| Crystal | Space group | System | Theory | Result |
|---|---|---|---|---|
| SrO(100)/HfSiO4(110) heterostructure | - | - | ML-r2SCAN+rVV10 with HSE06 band edges | band offset VBM(SrO) − VBM(HfSiO4) 2.4 eV |
| CuTiMoS4 | Imma | - | ML-DFT-r2SCAN | predicted band gap 0.0 eV |
| samarium manganese silicide SmMn2Si2 | I4/mmm | (110) facet | ML-r2SCAN+rVV10 | WF 3.7 eV |
| Ti/Mg-doped SiO2 glass (7 cation % Ti and 5 cation % Mg) | - | - | an ML model of a learned potential | volumetric mass density 2.2 g cm⁻³ |